Estimated by a model fitted to DFT

ML-estimated HSE06 predicts that interstitial potassium beside a carbon atom occupying an oxygen site in monoclinic HfO2 in P21/c (remark: shallow levels aren't counted) has a transition level above valence band (+4/+2) of 2.61 eV.
ML-estimated HSE06 predicts that Ag at a site normally held by Si adjacent to the Al_Si substitutional defect in zinc-blende SiC (remark: shallow levels aren't counted) has a E(-2/-3) − E_VBM of 1.86 eV.
ML-predicted HSE06 predicts that a nearest-neighbor pair of calcium at a zirconium site and beryllium substituting for zirconium in Hf0.5Zr0.5O2 in hafnia's polar orthorhombic form, with Hf and Zr in alternate (001) planes (remark: shallow levels aren't counted) has a E(0/-1) − E_VBM of 1.31 eV.
ML-HSE06 predicts that a nearest-neighbor pair of a Sn_Al substitution and O in place of one N atom in w-AlN (remark: shallow levels aren't counted) has a ε(+2/0) − E_V of 3.08 eV.
surrogate HSE06 gives a complex of lithium in place of one gallium atom and a cobalt atom at an interstitial site in wurtzite GaN (remark: shallow levels aren't counted) a thermodynamic +1/0 level above the valence band of 1.25 eV.